| formula | space group | system | method | remark | result |
|---|---|---|---|---|---|
| Ru$_2$Fe$_3$ | P4/m, no. 83 | - | ML-DFT (r2SCAN) | - | B/G 2.24 |
| Cs$_2$NaTiCl$_6$ | P$\bar{1}$, no. 2 | - | ML-r2SCAN+U shifted to the HSE06 gap | - | direct absorption edge (α = 1 μm⁻¹) 3.53 eV |
| Zr3PtNi2Al3 | P-62m | - | ML-DFT (r2SCAN) | - | elastic stiffness constant C$_{12}$ 86 GPa |
| Ce$_2$UInAuS$_7$ | P222, no. 16 | at 300 K | ML-r2SCAN+rVV10 | - | lattice thermal conductivity κ$_L$ for 100 nm grains 0.77 W m⁻¹ K⁻¹ |
| HfZr$_2$Cu$_3$PdPt | Cm, no. 8 | - | ML-DFT (r2SCAN) | - | interband part of Im ε(ω) at a photon energy of 1.25 eV 25.1 |
| ordered GeSe$_{0.875}$S$_{0.125}$ | Cc, no. 9 | - | ML-r2SCAN shifted to the HSE06 gap | - | real part of the refractive index for E ∥ c at 589 nm 4.69 |
| TiFe$_3$Co$_4$W | Pbca, no. 61 | - | ML-DFT (r2SCAN) | - | ⟨ε$_2$^inter⟩ (800–2500 nm) 39.6 |
| Y$_6$AuBi$_2$ | P$\bar{6}$2m, no. 189 | - | ML-r2SCAN+rVV10 | - | Debye temperature 233 K |
| ZrNbO$_4$F | P222$_1$, no. 17 | - | ML-DFT (r2SCAN) | - | refractive index anisotropy (Δn) 0.186 |
| CuCr$_2$Te$_4$ | Pm, no. 6 | - | ML-DFT (r2SCAN) | - | colour parameter L* 67.9 |
| In$_x$Ga$_{1-x}$Sb (x = 0.4375)/CdS$_{1-x}$Te$_x$ (x = 0.75) heterojunction (substrate: In$_{0.8125}$Al$_{0.1875}$Sb(001)) | - | - | ML-HSE06 + SOC | - | estimated energy gap of In$_{0.4375}$Ga$_{0.5625}$Sb 0.140 eV |
| YGa$_5$Pd$_6$ | P2/m, no. 10 | - | ML-DFT (r2SCAN) | - | best-axis ρλ 11.3 ×10⁻¹⁶ Ω m² |
| Sc$_2$LaGa | P2$_1$/m, no. 11 | - | ML-DFT (r2SCAN) | - | interband part of Im ε(ω) at a photon energy of 1.25 eV 30.6 |
| Gd$_2$H$_2$I$_3$Br | P3m1, no. 156 | - | ML-r2SCAN+rVV10 | - | energy separation between the two lowest conduction bands 0.01 eV |
| Rh$_2$Zn$_6$Ga | C2/m, no. 12 | - | ML-DFT (r2SCAN) | - | interband part of Im ε(ω) at a photon energy of 0.75 eV 38.8 |
| anti-CdI2-structured diniobium carbide (01$\bar{1}$2)–tin(100) interface | - | - | ML-r2SCAN+rVV10 | - | separation between the metal and substrate slabs 1.86 Å |
| NaCaBe$_2$(BO$_3$)$_2$Cl | Cc, no. 9 | - | ML-DFT (r2SCAN) | - | magnitude of d$_h$ 1.06 pC/N |
| Pbam PbZrO3(001) on Imma Zn2SnO4(101) [spinel (111)] | - | - | ML-r2SCAN+rVV10 | - | interface dipole barrier -0.24 eV |
| ScTiZr$_2$Se | P4/mmm, no. 123 | - | ML-DFT (r2SCAN) | - | elastic stiffness constant C$_{12}$ 70 GPa |
| K$_2$NaFeH$_6$ | P$\bar{3}$m1, no. 164 | - | ML-r2SCAN shifted to the HSE06 gap | - | real part of the refractive index for E ∥ c at 589 nm 1.66 |
| KBaSbO$_4$ | I4mm, no. 107 | - | ML-r2SCAN shifted to the HSE06 gap | - | refractive index in the long-wavelength limit 1.85 |
| Sc4Ni2LaCu | R-3m | - | ML-DFT (r2SCAN) | - | interband part of Im ε(ω) at a photon energy of 5 eV 6.70 |
| non-crystalline Si$_{0.81}$Ba$_{0.09}$Zn$_{0.06}$P$_{0.04}$O$_{1.87}$ | - | - | ML-r2SCAN+rVV10 | a learned potential made the glass | mean cationic coordination number ⟨CN⟩ 4.25 |
| Sr$_2$CaZn$_3$Ga$_4$Sb$_2$ | P$\bar{1}$, no. 2 | - | ML-r2SCAN+rVV10 | - | imaginary part of the dielectric constant at a wavelength of 633 nm 23.8 |
| PtGeSe | Pca21 | - | ML-DFT (r2SCAN) | - | zone-center wavenumber ν$_{LO}$ of the highest longitudinal mode 272 cm⁻¹ |
| Ba$_2$CoGa$_4$Ge$_2$ | I4/mmm, no. 139 | - | ML-DFT (r2SCAN) | - | elastic stiffness constant C$_{12}$ 31 GPa |
| TeAuZn | Cm | - | ML-DFT (r2SCAN) | - | visible light transmittance of a 10 nm film 38.4 % |
| C$_{10}$H$_{11}$ClO$_2$ | P2$_1$, no. 4 | - | ML-r2SCAN+rVV10 | - | cohesive energy per atom 4.80 eV/atom |
| non-crystalline Zn$_{0.49}$Si$_{0.31}$Nb$_{0.2}$O$_{1.61}$ | - | - | ML-r2SCAN with HSE06's shift | a learned potential made the glass; this method failed a lab check | RI at 633 nm 1.847 |
| ScRh on AlP(001) | - | - | ML-r2SCAN with HSE06 band edges | this method failed a lab check | p-type SBH 1.81 eV |
| La$_4$Al$_5$CoAg$_2$ | C2/m, no. 12 | - | ML-DFT (r2SCAN) | - | D$_{calc}$ 5.78 g/cm^3 |
| MgGe(SO4)3 | R3c | - | ML-DFT (r2SCAN) | - | estimated smallest same-k valence-to-conduction gap with SOC 3.64 eV |